These calculated values have been blurred a little, so none is exact.

The electron barrier from the lower sheet into the upper for monolayer In2Se3-oct stacked on monolayer MoS₂, according to approximate r2SCAN+rVV10 with HSE06 band edges, is -1.13 eV.
The transition level above valence band (-1/-3) that approximate PBE0 assigns to Si(Al)–Y(Al) in α-aluminium oxide (R3̄c, No. 167) (remark: Si_Al–Y_Al(-3) may not be converged; some electrons of Si_Al–Y_Al(-3) may be the host's own) is 8.6 eV.
Note that the approximate r2SCAN shift of the band offsets (Ge less Si) for interstitial O at the Ge/Si(001) interface (0.84 x 10^14 cm^-2) (remark: a nearly equal site gives another shift) is 0.00 eV.
The predicted conduction offset (film less substrate) for the CaCl₂ (100)/Ag₂BaS₂ (101̄1) heterojunction, using approximate r2SCAN+rVV10 with HSE06 band edges, is about 1.6 eV.
Checked the approximate HSE06 binding energy (positive if they attract) (between neutral defects) for Ga on Zr's site next to Ga on Zr's site in monoclinic ZrO2 (P21/c) and got 1.6 eV.
For reference, the approximate r2SCAN (Ansatz, on VASP's structure, k points: 4) segregation energy from the bulk for silicon contacted by amorphous Ti₀.₅₀Si₀.₅₀ (sample 15) with As in place of Si at site 4 of plane 3 (4 neighboring Si atoms) is -0.4 eV.
